Approximate values from a learned model for materials that may not exist (not calculations).

Pt₃Ge₂ (101) (Pnma) grown on YN (100) (Fm3̄m) by ML-r2SCAN+rVV10 (remark: this method failed a lab check) → work of separation (WoS) 1.94 J/m2
P63/mcm Y5Si3(0001) on F-43m BeS(110) by ML-r2SCAN+rVV10 (remark: this method failed a lab check) → work of separation (WoS) 1.20 J/m2
Pb (110) (Fm3̄m) grown on CsPbF₃ (100) (Pm3̄m) by ML-r2SCAN+rVV10 (remark: this method failed a lab check) → work of separation (WoS) 0.34 J/m2
Ge (110) (Fd3̄m) grown on Sb₂Te₃ (0001) (R3̄m) by ML-r2SCAN+rVV10 (remark: this method failed a lab check) → work of separation (WoS) 0.53 J/m2
Cu₂ZnSnSe₄ (001) (I4̄) grown on Ag (111) (Fm3̄m), lattice match 2 by ML-r2SCAN+rVV10 (remark: this method failed a lab check) → work of separation (WoS) 1.28 J/m2
CoSi₂ (111) (Fm3̄m) grown on K₂S₃ (010) (Cmc2₁) by ML-r2SCAN+rVV10 (remark: this method failed a lab check) → work of separation (WoS) 0.96 J/m2
ZrO₂ (100) (Pca2₁) grown on RbTmS₂ (101̄4) (R3̄m) by ML-r2SCAN+rVV10 (remark: this method failed a lab check) → work of separation (WoS) 0.93 J/m2
KErS₂ (101̄1) (R3̄m) grown on Ge (100) (Fd3̄m) by ML-r2SCAN+rVV10 (remark: this method failed a lab check) → work of separation (WoS) 0.80 J/m2